tetragonal UBaK₂F₈ in No. 119, Ba–K antisite pair, charge: 0 by ML-r2SCAN+U -> E_f (close antisite pair) -0.10 eV
CuAlSe2 in I-42d, Al and Cu on each other's sites, charge: 0 by ML-DFT-r2SCAN -> E_f (close antisite pair) 1.19 eV
hexagonal Mo₄GeC₃ in No. 194, Ge–Mo antisite pair, charge: 0 by ML-DFT-r2SCAN -> E_f (close antisite pair) 3.59 eV
orthorhombic In₁₃AlMg₉ in No. 46, Al–In antisite pair, charge: 0 by ML-DFT-r2SCAN -> E_f (close antisite pair) -0.07 eV
cubic AuFe₄Ti in No. 216, Fe–Au antisite pair, charge: 0 by ML-DFT-r2SCAN -> E_f (close antisite pair) 0.33 eV
rhombohedral TcVO₃ in No. 155, Tc–V antisite pair, charge: 0 by ML-DFT-r2SCAN -> E_f (close antisite pair) 0.56 eV
orthorhombic IrNi₂Fe in No. 59, Fe–Ni antisite pair, charge: 0 by ML-DFT-r2SCAN -> E_f (close antisite pair) 0.18 eV
PdSnSe in Pca21, Pd and Se on each other's sites, charge: 0 by ML-DFT-r2SCAN -> E_f (close antisite pair) 2.53 eV
orthorhombic Sn₉Pa₃Ba₆Ge₄ in No. 25, Ba–Sn antisite pair, charge: 0 by ML-DFT-r2SCAN -> E_f (close antisite pair) 1.75 eV
orthorhombic Zn₂YSiN in No. 63, Zn–Si antisite pair, charge: 0 by ML-DFT-r2SCAN -> E_f (close antisite pair) 0.82 eV
rhombohedral Y₈SiTe₃Se₃ in No. 166, Si–Te antisite pair, charge: 0 by ML-r2SCAN+rVV10 -> E_f (close antisite pair) 0.33 eV
tetragonal Nb₂CaCs₂O₇ in No. 139, Nb–Cs antisite pair, charge: 0 by ML-DFT-r2SCAN -> E_f (close antisite pair) 5.20 eV